1. Ca3Ga2Co7Rh (P4/mmm): ML-DFT (r2SCAN) rigidity modulus 39.8 GPa
2. VCaO3 (P21/c): ML-r2SCAN+U rigidity modulus 103 GPa
3. NiCu2Sn (P-4m2): ML-DFT (r2SCAN) rigidity modulus 37.4 GPa
4. Mn2SiO3 (P4/n): ML-r2SCAN+U rigidity modulus 30.9 GPa
5. Si2Ni3Sn4Pt3 (R-3m): ML-DFT (r2SCAN) rigidity modulus 51 GPa
6. Mg3YAsP2 (P63/mmc): ML-r2SCAN+rVV10 rigidity modulus 44.1 GPa
7. V14ScSr7B3Se14 (I4/mmm): ML-DFT (r2SCAN) rigidity modulus 39.7 GPa
8. Li2NaPS4 (I-42m): ML-DFT (r2SCAN) rigidity modulus 12.6 GPa
9. V2TaLa3Ge6 (Immm): ML-DFT (r2SCAN) rigidity modulus 60 GPa
10. BaIn2BiLi (P21/m): ML-r2SCAN+rVV10 rigidity modulus 19.1 GPa
11. Ga2PdBa8 (C2/m): ML-r2SCAN+rVV10 rigidity modulus 7.1 GPa
12. NH4AuSiO4 (Pna21): ML-DFT (r2SCAN) rigidity modulus 16.2 GPa
13. Pd5PtAs (P4/mmm): ML-DFT (r2SCAN) rigidity modulus 51 GPa
14. Sc6Cr5Si6Ni4Ge (P-1): ML-DFT (r2SCAN) rigidity modulus 80 GPa
15. Ga2CrTa3C2 (C2/m): ML-DFT (r2SCAN) rigidity modulus 116 GPa
16. Mn5V4Li6H30 (Imm2): ML-DFT (r2SCAN) rigidity modulus 60 GPa